Estimates for ideal, clean interfaces

crystal & method & remark & work of separation W$_{sep}$ [J/m²] \\
\hline
hexagonal LaGa$_2$(0001) on top of rhombohedral RbNdO$_2$(0001) & ML-r2SCAN+rVV10 & this method failed a lab check: work of separation & 0.7 \\
Pm-3m HoTl(100) on P63/mmc La(0001) & ML-r2SCAN+rVV10 & - & 2.2 \\
tetragonal Nb$_5$Se$_4$(100) on top of MgCu2-type YNi$_2$(100) & ML-r2SCAN+rVV10 & - & 1.6 \\
nickel(001)/scandium disilicate (110) stack & ML-r2SCAN+rVV10 & this method failed a lab check: a work of adhesion's change between two substrates & 1.2 \\